Estimates for ideal, clean interfaces

{"compound": "RuO2(110) on Al(100)", "method": "ML-predicted r2SCAN+rVV10", "ideal work of separation [J m-2]": 3.42}
{"compound": "YGe(111) on InGaO3(0001)", "method": "ML-predicted r2SCAN+rVV10", "remark": "this method failed a lab check: work of separation", "ideal work of separation [J m-2]": 2.09}
{"compound": "Pm-3n Nb3Pt(110) on P42/mnm MoO2(001)", "method": "ML-predicted r2SCAN+rVV10", "ideal work of separation [J m-2]": 3.63}
{"compound": "B13C2(0001) on AlPO4(0001)", "method": "ML-predicted r2SCAN+rVV10", "remark": "this method failed a lab check: work of separation", "ideal work of separation [J m-2]": 2.2}
{"compound": "ThGe(100) on CsAu(110)", "method": "ML-predicted r2SCAN+rVV10", "remark": "this method failed a lab check: work of separation", "ideal work of separation [J m-2]": 0.88}
{"compound": "Pt3Te4(0001) on InP(111)B", "method": "ML-predicted r2SCAN+rVV10", "remark": "this method failed a lab check: work of separation", "ideal work of separation [J m-2]": 0.49}
{"compound": "Ta(110)/WSi-terminated W5Si3-type W5Si3(110) interface", "method": "ML-predicted r2SCAN+rVV10", "remark": "this method has passed no lab check, and failed one on pairs that react", "ideal work of separation [J m-2]": 5.1}
{"compound": "tetragonal YSi2(001) on rhombohedral LaAlO3(01-12)", "method": "ML-predicted r2SCAN+rVV10", "remark": "this method failed a lab check: work of separation", "ideal work of separation [J m-2]": 1.64}
{"compound": "LaN(100) on BaZrO3(110)", "method": "ML-predicted r2SCAN+rVV10", "ideal work of separation [J m-2]": 0.72}
{"compound": "Au(111)/ZrO2(111) (baddeleyite type) interface", "method": "ML-predicted r2SCAN+rVV10", "remark": "this method failed a lab check: a work of adhesion's change between two substrates", "ideal work of separation [J m-2]": 0.68}
{"compound": "Ag2F(10-10) on Zr3Al3C5(0001)", "method": "ML-predicted r2SCAN+rVV10", "ideal work of separation [J m-2]": 3.29}
{"compound": "TaNi3(001) on ThNi2(10-11)", "method": "ML-predicted r2SCAN+rVV10", "ideal work of separation [J m-2]": 3.68}
{"compound": "NiMnSb(111) on ScNbO4(110)", "method": "ML-predicted r2SCAN+rVV10", "remark": "this method failed a lab check: work of separation", "ideal work of separation [J m-2]": 1.67}
{"compound": "FeNi3(111) on Al(111)", "method": "ML-predicted r2SCAN+rVV10", "ideal work of separation [J m-2]": 3.81}
{"compound": "Co2MnGe(110) on ScPtSb(110)", "method": "ML-predicted r2SCAN+rVV10", "remark": "this method failed a lab check: work of separation", "ideal work of separation [J m-2]": 2.66}
{"compound": "Pmmn RuB2(110) on P-4m2 InGaP2(100) [zincblende (110)]", "method": "ML-predicted r2SCAN+rVV10", "remark": "this method failed a lab check: work of separation", "ideal work of separation [J m-2]": 2.2}
{"compound": "TiAl3(112) on NbPd3(001)", "method": "ML-predicted r2SCAN+rVV10", "ideal work of separation [J m-2]": 4.15}
{"compound": "W2B(001) on TiAl3(001)", "method": "ML-predicted r2SCAN+rVV10", "ideal work of separation [J m-2]": 5.56}
{"compound": "Nb2GaC(0001) on Au(110)", "method": "ML-predicted r2SCAN+rVV10", "ideal work of separation [J m-2]": 3.89}
{"compound": "I-42d AgAlS2(110) on P-3m1 ZrSe2(0001)", "method": "ML-predicted r2SCAN+rVV10", "ideal work of separation [J m-2]": 0.22}
{"compound": "LaCuO3(11-20) on SiGe(110)", "method": "ML-predicted r2SCAN+rVV10", "remark": "this method failed a lab check: work of separation", "ideal work of separation [J m-2]": 3.64}
{"compound": "HfRu(100) on CdZnTe2(100) [zincblende (110)]", "method": "ML-predicted r2SCAN+rVV10", "remark": "this method failed a lab check: work of separation", "ideal work of separation [J m-2]": 2.18}
{"compound": "R-3m SrNiF6(10-10) on I41/amd YVO4(100)", "method": "ML-predicted r2SCAN+rVV10", "ideal work of separation [J m-2]": 0.68}
{"compound": "PdGa(100) on InSe(0001) [P63/mmc]", "method": "ML-predicted r2SCAN+rVV10", "remark": "this method failed a lab check: work of separation", "ideal work of separation [J m-2]": 0.55}